Task: estimate the ML-HSE result for a Cl-for-F substitution in AsF6K [R-3m] (remark: further charges may be stable).
Answer: (+/0) donor level above the valence band 1.8 eV

Q: What does ML-r2SCAN+rVV10 give for Ge2S3Sb [P21/m]?
A: The bulk modulus B is 25 GPa.

Task: estimate the ML-r2SCAN+rVV10 result for ZnO-GeO2-WO3 glass (molar ratio 52:27:21) (remark: a learned potential made the glass).
Answer: ΔE_f -1.8 eV per atom

Q: What does ML-HSE06+D3 give for Mn2OBr2 [C2/m]?
A: The estimated electronic band gap is 3.6 eV.

Q: What does an ML model of a dielectric-dependent hybrid with spin–orbit coupling give for YSc0.25Ga0.75O3/YGa0.25Al0.75O3, strained to YGa0.75Sc0.25O3 (001) (remark: this method failed a lab check)?
A: The valence band lineup (YGa0.75Sc0.25O3 measured from YAl0.75Ga0.25O3) is 0.1 eV.

Task: estimate the ML-r²SCAN result for the (110) surface plane of BeCsNbO4 [Pna21].
Answer: specific surface energy 0.4 J m-2

Task: estimate the ML model of the study of a defect (r2SCAN, against HSE06's band edges) result for interstitial Si in Ni3O4Sr [P-62c] (remark: further charges may be stable).
Answer: defect formation energy for a midgap Fermi level, minimized over the allowed atomic chemical potentials 6.3 eV

Q: What does ML-r²SCAN give for a ReB2/3C-SiC(001) stack?
A: The specific interface energy γ_i is 3.0 J m-2.